TiTeSe homobilayer by ML-r2SCAN+rVV10 (remark: this method failed a lab check) => ideal work of separation 0.331 J/m2
Cu2Fe4IrRh15Zr8 (#123) by ML-r2SCAN => bulk modulus 201 GPa
Ba2ClH3O3 (#12), 300 K by ML-r2SCAN+U => monoisotopic lattice thermal conductivity 1.75 W/m-K
Os2ZrSi (Fm-3m) by ML-r2SCAN => modulus of rigidity 110 GPa